# Learned estimates of DFT results for real and hypothetical materials (not first-principles results)

ML-r2SCAN predicts that amorphous HfO2 with a RhPd metal gate (remark: a learned potential made the glass; this method failed a lab check) has an effective work function of 4.80 eV.

ML-r2SCAN predicts that amorphous Al2O3 with a ZrNi3 metal gate (remark: a learned potential made the glass; this method failed a lab check) has an effective work function of 4.06 eV.

ML-r2SCAN predicts that crystalline Cu3Ru on amorphous ZrO2 with 7 O/nm² between them (remark: a learned potential made the glass; this method failed a lab check) has an effective work function of 5.57 eV.

ML-r2SCAN gives amorphous HfO2 with a Bi3Sr metal gate (remark: a learned potential made the glass; this method failed a lab check) an effective work function of 3.55 eV.

ML-r2SCAN predicts that amorphous SiO2 with an Au3Ta metal gate (remark: a learned potential made the glass; this method failed a lab check) has an effective work function of 4.48 eV.

ML-r2SCAN gives WZn on amorphous ZrO2 (remark: a learned potential made the glass; this method failed a lab check) an effective work function of 3.95 eV.

ML-r2SCAN predicts that amorphous HfO2 with a Sb3Ta metal gate (remark: a learned potential made the glass; this method failed a lab check) has an effective work function of 4.60 eV.

ML-r2SCAN predicts that amorphous Al2O3 with a HfSc metal gate, interfacial oxygen 7 nm⁻² (remark: a learned potential made the glass; this method failed a lab check) has an effective work function of 3.23 eV.

ML-r2SCAN gives amorphous Al2O3 with an Ag3Pt metal gate (remark: a learned potential made the glass; this method failed a lab check) an effective work function of 4.34 eV.

ML-r2SCAN gives amorphous HfO2 with a SbPd metal gate, interfacial oxygen 4.5 nm⁻² (remark: a learned potential made the glass; this method failed a lab check) an effective work function of 5.38 eV.

ML-r2SCAN gives CaSc on amorphous Al2O3 with 4.5 O/nm² between them (remark: a learned potential made the glass; this method failed a lab check) an effective work function of 3.18 eV.

ML-r2SCAN predicts that amorphous HfO2 with a crystalline Hf3YN4 metal gate, interfacial oxygen 2 nm⁻² (remark: a learned potential made the glass; this method failed a lab check) has an effective work function of 3.54 eV.

ML-r2SCAN gives AlPb on amorphous Al2O3 with 4.5 O/nm² between them (remark: a learned potential made the glass; this method failed a lab check) an effective work function of 4.05 eV.

ML-r2SCAN predicts that amorphous HfSiO4 with a crystalline Nb3ZrN4 metal gate (remark: a learned potential made the glass; this method failed a lab check) has an effective work function of 4.28 eV.

ML-r2SCAN predicts that amorphous Al2O3 with a crystalline Ru3W metal gate, interfacial oxygen 4.5 nm⁻² (remark: a learned potential made the glass; this method failed a lab check) has an effective work function of 4.99 eV.

ML-r2SCAN predicts that Sb3Pd on amorphous ZrO2 (remark: a learned potential made the glass; this method failed a lab check) has an effective work function of 4.67 eV.

ML-r2SCAN predicts that amorphous HfO2 with a crystalline NbTaN2 metal gate, interfacial oxygen 2 nm⁻² (remark: a learned potential made the glass; this method failed a lab check) has an effective work function of 4.19 eV.

ML-r2SCAN gives amorphous ZrO2 with a crystalline Ru3Sn metal gate (remark: a learned potential made the glass; this method failed a lab check) an effective work function of 4.46 eV.

ML-r2SCAN gives amorphous Al2O3 with a LaTi metal gate, interfacial oxygen 7 nm⁻² (remark: a learned potential made the glass; this method failed a lab check) an effective work function of 3.09 eV.

ML-r2SCAN predicts that amorphous Al2O3 with a Mo3Ta metal gate, interfacial oxygen 2 nm⁻² (remark: a learned potential made the glass; this method failed a lab check) has an effective work function of 4.12 eV.

ML-r2SCAN predicts that amorphous Al2O3 with a BiCu metal gate (remark: a learned potential made the glass; this method failed a lab check) has an effective work function of 4.37 eV.

ML-r2SCAN predicts that amorphous ZrO2 with a crystalline RuTc metal gate (remark: a learned potential made the glass; this method failed a lab check) has an effective work function of 4.35 eV.

ML-r2SCAN predicts that amorphous Al2O3 with a HfSr metal gate (remark: a learned potential made the glass; this method failed a lab check) has an effective work function of 3.27 eV.

ML-r2SCAN predicts that amorphous ZrO2 with an Ir3Ta metal gate, interfacial oxygen 2 nm⁻² (remark: a learned potential made the glass; this method failed a lab check) has an effective work function of 4.56 eV.